Learned estimates of DFT results

ML-r2SCAN run on Co3BeSi2 in P212121 finished: resistivity times mean free path along worst axis = 45.9 ×10⁻¹⁶ Ω m²
ML-r2SCAN run on Np2LaPt4Si3 in P-4m2 finished: plasmonic quality −ε1/ε2 at 633 nm = 0.05
ML-r2SCAN run on Na2SrSnCI6O21 in P2_12_12_1 finished: strongest infrared line = 1048 cm-1
ML-r2SCAN+rVV10 run on C14H12InN5S8 in Aea2, neutral H vacancy, H-rich finished: change of net moment = 1.03 μB
ML-r2SCAN+rVV10 run on Rb2HfOBr4 in P4/mmm finished: volume = 30.2 Å³ per atom
ML-r2SCAN with spin–orbit coupling run on GaNb3N6 in R3 finished: valence spin splitting coefficient α = 0.1201 eV Å
ML-HSE06 run on Be2InAsN4 in Pc finished: estimated band gap with spin-orbit coupling = 3.86 eV
ML-r2SCAN run on Sr3MgAg2 in P4/mmm finished: resistivity times mean free path along best axis = 13.1 ×10⁻¹⁶ Ω m²
ML-r2SCAN run on La3Nb4Ga4 in Immm, neutral Ga vacancy, Ga-rich finished: unrelaxed formation energy = 2.90 eV
ML-r2SCAN run on Sc3BiSe6 in I41/amd finished: volume = 26.0 Å³ per atom
ML-r2SCAN run on La3ScN4 in Cmmm finished: unscreened plasma energy of free electrons = 1.44 eV
ML-HSE06 with spin–orbit coupling run on interface of In0.6875Al0.3125As0.8125P0.1875 with InAlAs (62.5% In) on a (001) InP substrate finished: estimated second layer's gap = 1.14 eV